Crystal & Space group & Case & Method & Result \\
\hline
Pd(GaF4)2 & C2/m, No. 12 & - & ML-r2SCAN+rVV10 & hole eff. mass 11 m_e \\
Pd(111)/Y2Si2O7(111) interface & - & - & ML-r2SCAN+rVV10 with HSE06 band edges & Schottky barrier height for electrons 3.2 eV \\
Pd6AuZn2 & C2/m, No. 12 & - & ML-r2SCAN & plasma energy ħω_p 4.5 eV \\
CoNiCuGe & F-43m, No. 216 & (110) surface & ML-RPBE & RPBE ΔE_ads(*N) 0.3 eV \\